compound, space group, system, theory, remark, result
AlSb/AlxGa1−xSb (x = 0.375) (substrate: AlSb(110)), -, -, ML-HSE06 + SOC, this method failed a lab check, valence band lineup (AlSb measured from Al0.375Ga0.625Sb) -0.31 eV
TiMnO3, P6_3cm, -, ML-r2SCAN+U, without LO-TO splitting, highest optical phonon frequency at Γ 759 cm⁻¹
Ca3Ta/a-HfSiO4 interface, -, -, ML-DFT (r2SCAN), a learned potential made the glass, unrelaxed W_sep 2.80 J/m2
amorphous Al49Ta42Ni9 oxynitride with 28% N, -, -, ML-DFT (r2SCAN), a learned potential made the glass, zero-frequency dielectric constant 15.2
GdYWO6, Pna2_1, -, ML-DFT (r2SCAN), -, predicted electronic band gap 3.81 eV
Ba2MnRu2O7, P-1, -, ML-hybrid DFT (HSE06), -, optical permittivity ε_opt 6.01
LaBiTc2O10, P1, -, ML-DFT (r2SCAN), -, optical permittivity ε_opt 3.91
amorphous Te69Al19B12 oxide, -, -, ML-r2SCAN+rVV10, a learned potential made the glass, formation energy E_f -1.57 eV atom⁻¹
YAl3Cr12H4, Pm-3m, -, ML-DFT (r2SCAN), -, formation energy -0.04 eV atom⁻¹
"HfSb/a-ZrO2 interface, with 2 O/nm² at the interface", -, -, ML-DFT (r2SCAN), a learned potential made the glass; this method failed a lab check, "Φ_m,eff 3.65 eV"
YGe2N3, P6322, N on Y's site, ML-DD-RSH-CAM, further charges may be stable, (0/-) acceptor level above the valence band 1.52 eV
In21S2O(100) surface, Fm-3m, -, ML-RPBE, -, E_ads(O) from RPBE 0.69 eV
O solute in Ni at 400 K, -, -, ML-DFT (r2SCAN), -, Gibbs energy of GB segregation -1.33 eV
GdAl3(BO3)4, C2, -, ML-DFT (r2SCAN), -, modulus of rigidity 90 GPa
CuBe2GaS4(101) surface, I-42m, from the bulk band edges, ML-hybrid DFT (HSE06), -, ionization potential (IP) 6.27 eV
A15 Ta, -, dilute solid solution of sulfur, ML-DFT (r2SCAN), -, solution energy referenced to the solute's elemental chemical potential -0.49 eV